# Machine-learning estimates for known or invented materials (not calculations)

## C7H12N4O3S (space group P21)
ML-r2SCAN+rVV10 results
energy of formation: -0.3 eV/atom

## LaNb2Si2 (0 0 1) (space group I4/mmm)
an ML model of the study of adsorption in HSE06+D4 (starting from r2SCAN+rVV10's structures) results
adsorption energy of H by HSE06+D4: -0.6 eV

## Ba0.5Ca0.5Sn0.75Ti0.25O3/KNbO3 heterojunction on a (001) LaGa0.25Sc0.75O3 substrate
an ML model of a dielectric-dependent hybrid+SOC results
remark: this method failed a lab check
electron barrier from the first layer into the second: -1.6 eV

## GdPdGe (space group Pmmn)
ML-r2SCAN results
shear modulus: 49 GPa